Estimated by a model fitted to DFT

* potassium antimonide (10-11) with a Ru7B3 (10-10) overlayer: ML-r2SCAN+rVV10 (remark: this method failed a lab check: work of separation) interfacial work of separation 1.41 J/m2
* BaAgP (10-12) with an aluminum tantalate (001) overlayer: ML-r2SCAN+rVV10 interfacial work of separation 1.16 J/m2
* LaMg3 (100) with a Nb3Te (100) overlayer: ML-r2SCAN+rVV10 interfacial work of separation 2.58 J/m2
* ditantalum silicide (112) covered by lanthanum (001): ML-r2SCAN+rVV10 (remark: this method has passed no lab check, and failed one on pairs that react) interfacial work of separation 2.77 J/m2
* yttrium fluoride (010) with an YPt2 (110) overlayer: ML-r2SCAN+rVV10 (remark: this method failed a lab check: work of separation) interfacial work of separation 0.87 J/m2
* strontium chloride (111) with a Ti5Se4 (110) overlayer: ML-r2SCAN+rVV10 (remark: this method failed a lab check: work of separation) interfacial work of separation 0.32 J/m2
* CuZn(110) on La-ended La2SiO5(010) (X1 oxyorthosilicate structure): ML-r2SCAN+rVV10 (remark: this method failed a lab check: a work of adhesion's change between two substrates) interfacial work of separation 0.88 J/m2
* gallium phosphide (111)A with a silicon (111) overlayer: ML-r2SCAN+rVV10 interfacial work of separation 1.98 J/m2
* Co(0001) on Ta3N5(110) (pseudobrookite structure): ML-r2SCAN+rVV10 (remark: this method failed its lab check) interfacial work of separation 2.23 J/m2
* potassium hydride (110) with a zinc tin phosphide (110) overlayer: ML-r2SCAN+rVV10 interfacial work of separation 1.25 J/m2
* hafnium dodecaboride (111) with a LaRh2 (111) overlayer: ML-r2SCAN+rVV10 interfacial work of separation 4.62 J/m2
* R-3m Bi(01-15) on Cmcm Hf3AlN(021): ML-r2SCAN+rVV10 interfacial work of separation 1.93 J/m2
* SrHg (100) with a BaNb4O6 (001) overlayer: ML-r2SCAN+rVV10 interfacial work of separation 1.48 J/m2
* argon (111) with an In4Sn3O12 (01-1) overlayer: ML-r2SCAN+rVV10 interfacial work of separation 0.19 J/m2
* cadmium silicon arsenide (110) with a magnesium oxide (100) overlayer: ML-r2SCAN+rVV10 interfacial work of separation 0.29 J/m2
* Cmcm Hf3AlN(010) on R-3m CaCN2(01-12): ML-r2SCAN+rVV10 (remark: this method failed a lab check: work of separation) interfacial work of separation 1.29 J/m2